Q: What does ML-r²SCAN, quasi-harmonic to first order give for Ti4AlC2As (#187)?
A: The mean linear thermal expansion at 300 K by r2SCAN is 7.5 10⁻⁶/K.

Task: estimate the ML-r²SCAN with hybrid band edges result for amorphous Ta0.8Sr0.2O2.2 on SiGe3 (remark: a learned potential made the glass; this method failed a lab check).
Answer: electron barrier 1.52 eV

Q: What does an ML model of a dielectric-dependent hybrid with spin–orbit coupling give for the β-Ga2O3/β-AlGaO3 heterojunction on β-Al0.25In0.25Ga1.5O3(010) (remark: this method failed a lab check)?
A: The hole barrier from the first layer into the second is 0.01 eV.

Q: What does ML-r²SCAN with HSE06 band edges give for a Sb antisite on the S site in Cu6Sb4S9 (#1) (remark: further charges may be stable)?
A: The transition level above valence band (0/-1) is 0.09 eV.

Task: estimate the ML-DFT (r2SCAN) result for ZrTi2VC4 (#65).
Answer: plasma frequency 4.23 eV

Task: estimate the ML-DFT (r2SCAN) result for YBiV2O8 (#119).
Answer: electronic permittivity 4.71

Q: What does ML-HSE06, on the structure from r²SCAN+U give for Zn2CoWO6 (#4)?
A: The electronic permittivity is 4.73.

Task: estimate the ML-r²SCAN+rVV10 result for tetragonal AgAlS2 (101) covered by tetragonal CoPt (001), lattice match 2 (remark: this method failed a lab check).
Answer: work of separation 2.00 J/m²